Estimates, from a fitted model

For each compound: ML-estimated volume per atom [Å³]; ML-estimated heat of formation [eV/atom]; ML-estimated temperature of fusion [kelvin]; ML-estimated thermal conductivity [W m⁻¹ K⁻¹]
LiTa₄O₆: 11.42 -2.52 2229 11.0
K₂Hg₂PdBr₈: 31.0 -1.01 600 0.423
BaGaCu2: 22.7 -0.25 1038 23.2
Sr₂LaPrO₆: 16.31 -3.30 2155 1.69
GdMnS₂IrO₆: 13.70 -1.93 1355 2.68
ZnBiSe₂Br: 26.6 -0.64 927 0.70
Sc₃FeGa₄O₁₂: 10.93 -2.78 1886 5.3
Sr₆Nb₃Cr₃WO₂₀: 12.26 -3.00 2408 3.00
Sr5Si3Se12: 27.6 -1.51 1375 0.92
KHoS₂O₈: 13.37 -2.37 1177 2.29
PbZr0.084Sn0.056Ti0.56Pd0.3O3: 13.27 -2.00 1382 1.39
PbCSNF: 17.65 -0.65 719 0.96
KBSe3: 25.5 -0.63 702 1.11
Na₂MgGa: 26.3 -0.08 631 32.0
Ca₃Ta₆Sn₄O₂₆: 12.17 -2.86 1998 3.06
Na2Gd2Er2TeO10: 13.37 -2.99 1986 1.64
Cs₀.₇₅K₂.₂₅ZnI₄NO₃: 32.4 -1.22 739 0.65
C₇CrFH₆N₅: 11.41 -0.08 605 2.36
Mo₈N₂₃: 12.13 0.02 1022 19.8
InCoB5Te10: 25.4 -0.05 929 1.89
Ta₃Cl₇: 22.5 -1.40 977 2.86
ordered Zn₀.₅Mg₀.₅: 17.87 -0.12 830 68
C₅Cl₂H₆HgI₂P₂: 18.14 -0.08 476 1.32
RbPd₅: 18.49 -0.02 1541 32.0